Estimated by a model fitted to DFT

We ran ML-estimated HSE on a defect pair of a hydrogen interstitial defect and a vanadium interstitial defect in diamond-cubic Ge (#227) and found that its binding energy of the complex (neutral pair from neutral constituents, energy cost of separating the pair) is 2.01 eV. We ran ML-HSE on the (Bi_Si + Coᵢ) complex in diamond cubic Si and found that its binding energy of the complex (Bi_Si (q = +1) + Coᵢ (q = 0) ⇌ (Bi_Si–Coᵢ) (q = +1), energy cost of separating the pair) is -0.03 eV. When the (Li_Al + Coᵢ) complex in rhombohedral LaAlO₃ is calculated with surrogate HSE, the binding energy of the complex (Li_Al (q = 0) + Coᵢ (q = +3) ⇌ (Li_Al–Coᵢ) (q = +3), energy cost of separating the pair) is 1.16 eV. When the (Crᵢ + Naᵢ) complex in α-quartz SiO₂ is calculated with ML-predicted HSE, the binding energy of the complex (Crᵢ (q = 0) + Naᵢ (q = +1) ⇌ (Crᵢ–Naᵢ) (q = +1), energy cost of separating the pair) is 0.44 eV. We ran surrogate HSE on Cl on C's site next to N on C's site in 3C-SiC (F-43m) and found that its binding energy of the complex (neutral pair from neutral constituents, energy cost of separating the pair) is 0.19 eV. We ran estimated HSE on the (Nb_Zr + Zrᵢ) complex in monoclinic ZrO₂ (#14) and found that its binding energy of the complex (Fermi energy at the conduction band edge, energy cost of separating the pair) is 0.85 eV. When diffusion of the N_O-V_O complex in orthorhombic HfO₂ (#29) (polar orthorhombic, singly positive) is calculated with ML-estimated r²SCAN, the migration barrier is 1.24 eV. When the (Ga_O + Clᵢ) complex in α-Al₂O₃ is calculated with estimated HSE (remark: shallow levels aren't counted), the charge-state transition level (0/-) referenced to the VBM is 4.56 eV. We ran estimated HSE on a complex of Ge replacing Ce and P replacing O in ceria (CeO₂) (remark: shallow levels aren't counted) and found that its charge-state transition level (+/-) referenced to the VBM is 2.2 eV. We ran ML-estimated HSE on the (Lu_Ga + Y_Ga) complex in β-Ga₂O₃ and found that its binding energy of the complex (Fermi level at the host's own trapped hole's level, energy cost of separating the pair) is 0.01 eV. We ran estimated HSE on the (Ga_Ge + Te_O) complex in quartz-type GeO₂ and found that its binding energy of the complex (Ga_Ge (q = -1) + Te_O (q = 0) ⇌ (Ga_Ge–Te_O) (q = -1), energy cost of separating the pair) is 0.47 eV. We ran ML-estimated r²SCAN on Ni migration by the interstitial mechanism in SrTiO3 (I4/mcm) (tetragonal, charge +2) and found that its migration barrier is 1.94 eV. When the (B_W + Ta_W) complex in 2H-WSe₂ is calculated with ML-estimated HSE (remark: shallow levels aren't counted), the charge-state transition level (-/2-) referenced to the VBM is 0.7 eV. We ran estimated r²SCAN on molybdenum diffusing interstitially in hexagonal ZnO (#186) (wurtzite, triply positive) and found that its migration barrier is 1.21 eV. When hydrogen diffusing interstitially in tetragonal SnO₂ (#136) (rutile, singly negative) is calculated with surrogate HSE, the migration barrier is 0.77 eV. When Mo migration by the interstitial mechanism in C (Fd-3m) (diamond-cubic, charge +1) is calculated with estimated r²SCAN, the migration barrier is 2.8 eV.